README: all listed values are machine-learned estimates of what the stated method would give and should not be cited as calculations or measurements. Some random noise has been added.

Based on ML-predicted r2SCAN, the segregation energy per dopant atom for the ScNi2Ga/Si(111) heterointerface hosting Bi on a host lattice site (remark: an idealized interface) is estimated at -1.16 eV.
Checked the ML-predicted r2SCAN relaxed work of separation (cost per unit area of detaching the film, with the impurity on the more favourable face) for Ni(001) on baddeleyite-type HfO2(001) with Ti at a coverage of 0.56 ML between them (remark: not checked against measurements) and got 2.9 J/m2.
Within ML-predicted r2SCAN, the interfacial work of separation for the Rh(111)/zircon-type ZrSiO4(100) interface after the addition of Cl at 0.57 monolayer coverage (remark: not checked against measurements) comes to 0.04 J/m².
The ML-predicted HSE06 defect-pair binding energy for vanadium on the Si sublattice immediately neighbouring substitutional Zr on the Ge site in SiGe (remark: all defects neutral) is 2.2 eV.
Turning to the nearest-neighbour configuration of the H_Ge substitutional defect and Li at a site normally held by Ge in SiGe, the ML-predicted HSE06 neutral complex binding energy amounts to 2.0 eV.
